These calculated values have been blurred a little, so none is exact

A single Al atom replacing Si paired with one Al atom in place of a host Si atom at nearest-neighbour distance in zircon, ZrSiO4 was studied in approximate HSE06 (remark: the host may rearrange around Al_Si–Al_Si(+1)), where its defect-pair binding energy for Al_Si(0) + Al_Si(+1) → Al_Si–Al_Si(+1) equals 0.99 eV. Within approximate HSE06, a nearest-neighbor pair of a Zr_Al substitution and oxygen on the nitrogen site in wurtzite AlN is found to have a binding energy of the complex formed via O_N(-1) + Zr_Al(-1) → O_N–Zr_Al(-2) of 1.49 eV. Within approximate HSE06, the S-on-O substitution and the Si vacancy side by side in α-quartz SiO2 [P3221] is found to have a complex binding energy, S_O(0) + v_Si(0) → S_O–v_Si(0) of 6.73 eV. Within approximate HSE06, the F-on-O substitution and a single F atom replacing O side by side in monoclinic ZrO2 [P21/c] is found to have a complex binding energy for total charge 0 of 0.31 eV. Within approximate HSE06, a single Ga atom replacing In adjacent to Ga on the In sublattice in bixbyite In2O3 is found to have a binding energy with the Fermi level at mid-gap of -0.01 eV. Within approximate HSE06, the first-neighbour pair formed by interstitial H and the F interstitial in crystalline InGaZnO4, with Ga and Zn ordered in rows (remark: F_i can rearrange into a lower defect) is found to have a complex binding energy for total charge 0 of 0.83 eV. Within approximate HSE06, a complex of the S_O substitutional defect and the V_Zn defect at nearest-neighbour separation in zincite (ZnO) (remark: S_O–v_Zn can rearrange into a lower defect) is found to have a reaction energy gain for S_O(0) + v_Zn(0) → S_O–v_Zn(0) of 2.15 eV. The P vacancy as a nearest neighbour of Te substituting for P in zinc-blende GaP was studied in approximate HSE06 (remark: Te_P–v_P can rearrange into a lower defect; v_P can rearrange into a lower defect), where its pair binding energy for a Fermi level at mid-gap equals 0.67 eV. P occupying one C site in the first coordination shell of As on the Si sublattice in 4H-SiC was studied in approximate HSE06 (remark: As_Si–P_C(+2) can rearrange into a lower defect), where its stabilization energy of the pair in As_Si(+1) + P_C(+1) → As_Si–P_C(+2) equals -0.69 eV. Within approximate HSE06, a nearest-neighbor pair of O replacing a S atom and a N_S substitution in bulk 2H-MoS2 (remark: N_S–O_S(0) has its parts in two layers) is found to have a E_B (neutral) of 0.16 eV. Substitutional C on the As site adjacent to the As monovacancy in zinc-blende GaAs was studied in approximate HSE06 (remark: v_As can rearrange into a lower defect), where its binding energy (positive if they attract) (Fermi level at the conduction band's bottom) equals -0.46 eV. A vacancy of Mg next to a vacancy of Mg in MgO [Fm-3m] was studied in approximate HSE06 (remark: v_Mg–v_Mg(-4) may not be converged), where its binding energy when E_F lies at mid-gap equals -1.53 eV. C at a N site paired with substitutional Mg on the Si sublattice in β-Si3N4 [P63/m] was studied in approximate HSE06 (remark: C_N–Mg_Si can rearrange into a lower defect), where its energy lowering upon pairing, C_N(0) + Mg_Si(-2) → C_N–Mg_Si(-2) equals -0.82 eV. The Al_Si-F_O pair in orthorhombic Si2N2O was studied in approximate HSE06 (remark: the host may rearrange around F_O(0)), where its neutral binding energy equals 4.99 eV. Within approximate HSE06, the 1NN complex of the Mo-on-W substitution with an empty W lattice site in 2H-WS2 [P63/mmc] (remark: Mo_W–v_W(-3) may not be converged; v_W(-3) may not be converged) is found to have a binding energy (positive if they attract) (Mo_W(0) + v_W(-3) → Mo_W–v_W(-3)) of 0.03 eV. One In atom in place of a host Sn atom next to substitutional F on the O site in rutile SnO2 was studied in approximate HSE06, where its complex binding energy for total charge +1 equals 0.65 eV.